Formula  Space group  System  Method  Result
V₂Fe₆SnMoO₂₅  C2/m  -  ML-r²SCAN+U  formation enthalpy -1.48 eV atom⁻¹
MgLa2Al2O7  I4/mmm  (112) surface  ML-r2SCAN meta-GGA  NH₃ adsorption energy using the regularized-restored SCAN (r²SCAN) functional -1.28 eV
MnRhPdGa  P2/c  (010) surface  ML-r2SCAN meta-GGA  E_surf 1.58 J m-2
Ti12PdAl3  Pmmm  -  ML-r2SCAN meta-GGA  plasma energy ħω_p 2.02 eV
Sr-Pt-Ga compound Sr₅Pt₆Ga₆  Im-3m  -  ML-r2SCAN meta-GGA  K_0 81 GPa
NaNbH₂Br₂Cl₆  P-1  -  ML-r²SCAN+rVV10  electron band mass 6.0 m_e
elemental tin  I4₁/amd  dilute limit of Co doping  ML-r2SCAN meta-GGA  solution energy E_sol (elemental solute reference) 1.30 eV
La-Hf-In compound LaHfIn₆  P4/mmm  -  ML-r2SCAN meta-GGA  predicted bandgap 0.00 eV